These calculated values have been blurred a little, so none is exact.

For the valence-band offset (GaSb minus AlP$_{0.125}$Sb$_{0.875}$) of the junction between GaSb and AlP$_{0.125}$Sb$_{0.875}$ grown on InAs(001), approximate HSE06 + spin-orbit coupling yields 0.5 eV.
At the approximate r²SCAN level, the vacancy–solute binding energy (positive values indicate attraction) for diffusion of the Co$_{Rh}$-Vac$_{Rh}$ complex in fcc rhodium is -0.09 eV.
Method: approximate HSE06; property: pairing energy (positive = bound) for (Al$_{Si}$-F$_{i}$)[2-] from Al$_{Si}$[-] + F$_{i}$[-]; structure: an Al atom occupying a Si lattice site neighboring the F interstitial (Al$_{Si}$–F$_{i}$) in quartz (silica) (#154) (remark: Al_Si–F_i can rearrange into a lower defect; F_i can rearrange into a lower defect); value: about -1.6 eV.
Within the approximate PBE0 approximation, the trap level E$_t$ − E$_v$ (4+/6+) for a S atom occupying an O lattice site neighboring a S atom occupying an O lattice site (S$_{O}$–S$_{O}$) in monoclinic hafnium oxide (#14) (remark: S_O–S_O(+6) may not be converged; the host may rearrange around S_O–S_O(+6); a level of S_O–S_O may be missing) takes the value 1.56 eV.
Property: impurity segregation energy from the bulk; system: B for Si in plane 2 (site 2, with 1 Ti and 4 Si as neighbours) at a contact of amorphous Ti0.50Si0.50 on Si, sample 26; approximate HSE06 (VASP, unrelaxed, k points: 2) value: -1.1 eV.
Approximate HSE06 | the H interstitial neighboring the H interstitial (H$_{i}$–H$_{i}$) in zinc-blende gallium arsenide (#216) | pairing energy (positive = bound) for neutral defects | about 3.4 eV
The E(d = 4.29 Å) − E(nearest pair) for q = -1 (lowest found) that approximate r²SCAN assigns to a Be atom occupying a Ga lattice site neighboring a S atom occupying an O lattice site (Be$_{Ga}$–S$_{O}$) in beta-gallium oxide (#12) is about 0.03 eV.
If you need the metastable trap level E$_t$ − E$_v$ (2+/3+) for an O atom occupying a C lattice site neighboring a C vacancy defect (O$_{C}$–Vac$_{C}$) in 4H-silicon carbide, approximate HSE06 gives 0.65 eV.
The table lists the approximate HSE06 trap level E$_t$ − E$_v$ (+/2+) for an Al atom occupying a Zr lattice site neighboring a Si atom occupying a Zr lattice site (Al$_{Zr}$–Si$_{Zr}$) in monoclinic zirconia (remark: the host may rearrange around Al_Zr–Si_Zr(+1); the host may rearrange around Al_Zr–Si_Zr(+2)) as 0.85 eV.
